## Sr2Au5Sn3 (Ibam)
ML-r²SCAN results
crystallographic density Dx: 10.3 g/cm^3